# Surrogate-model predictions for materials that may not exist (not calculations)

ML-r²SCAN+rVV10 run on PdAu2Si2Se6 (space group Pbam) finished: electron density of states mass = 1.0 m_e
ML-r²SCAN+rVV10 run on RbPoS3 (space group P-1) finished: electron density of states mass = 1.1 m_e
ML-r2SCAN meta-GGA run on ScWN3 (space group R3c) finished: electron density of states mass = 2.3 m_e
ML-r2SCAN meta-GGA run on Pd5Ga4O16 (space group C2/m) finished: electron density of states mass = 4 m_e